ML estimates for possibly hypothetical materials.

the NbGe2–ZnO(10-10) interface was studied in ML-r²SCAN, where its interface energy equals 1.29 J m⁻².